Machine-learning estimates, not calculations

rutile TiO2 (P42/mnm), nearest-neighbour pair of one Sc atom in place of a host Ti atom and the Ti vacancy by ML-HSE06 => fixed-charge binding energy (q = -5) -0.29 eV
Al2O3, vacancy-mediated As_O (V_O partner) [+1], corundum by estimated r2SCAN => hopping barrier for long-range diffusion 2.96 eV
Sc2O3, Cl_O with a neighbouring V_O with charge +1, bixbyite by ML-HSE06 => rate-limiting migration barrier 3.04 eV
hafnon (HfSiO4), Na at a site normally held by Si directly beside C on the Si sublattice by ML-estimated HSE06 => binding energy evaluated at mid-gap 0.86 eV
monoclinic ZrO2, V_Zr-Cu_i pair by surrogate HSE06 => energy gain upon v_Zr(-4) + Cu_i(+2) → v_Zr–Cu_i(-2) 3.92 eV
4H-SiC (P63mc), interstitial Li beside a Cu_i interstitial by ML-predicted HSE06 => binding energy at E_F = mid-gap 0 eV
β-Ga2O3 (C2/m), nearest-neighbor pair of a K_Ga substitution and Al substituting for Ga by surrogate HSE06 => charge-neutral pair binding energy 0.24 eV
m-HfO2, Ti replacing a Hf atom paired with a H atom at an interstitial site by ML-predicted HSE06 => energy lowering upon pairing, Ti_Hf(-1) + H_i(+1) → Ti_Hf–H_i(0) 0.57 eV
zinc-blende GaP, strontium in place of one gallium atom beside silicon substituting for gallium by ML-HSE06 => defect-pair binding energy for Si_Ga(+1) + Sr_Ga(0) → Si_Ga–Sr_Ga(+1) 0.34 eV
A-type La2O3, Lu occupying one La site as a nearest neighbour of Sb at a site normally held by La by estimated HSE06 (remark: shallow levels aren't counted) => +2/0 charge-state transition energy above the VBM 2.96 eV
tetragonal SrTiO3, first-neighbour pair formed by Hf on the Sr sublattice and the Mo-on-Sr substitution by ML-predicted HSE06 => charge-conserving binding energy for Hf_Sr(+2) + Mo_Sr(+4) → Hf_Sr–Mo_Sr(+6) 0 eV
cubic diamond (C), Mg occupying one C site with one N atom in an interstitial position as its nearest neighbour by ML-predicted HSE06 => binding energy (Fermi level at the valence band's top) 3.76 eV
wurtzite AlN (P63mc), C_i defect next to one H atom in an interstitial position by ML-HSE06 => pair binding energy for a Fermi level at the valence band's top -1.91 eV
fluorite CaF2, complex of lanthanum substituting for calcium and zinc replacing a calcium atom by ML-HSE06 => fixed-charge binding energy for La_Ca(+1) + Zn_Ca(+1) → La_Ca–Zn_Ca(+2) -0.08 eV
HfZrO4 (Pc), substitutional Na on the Zr site adjacent to Ta on the Hf sublattice, an ordered alloy by estimated HSE06 (remark: shallow levels aren't counted) => transition level above valence band (0/-2) 1.45 eV
bulk hexagonal BN, complex of oxygen at a nitrogen site and a potassium interstitial by ML-HSE06 => binding energy (positive if they attract) (O_N(+1) + K_i(+1) → O_N–K_i(+2)) -1.56 eV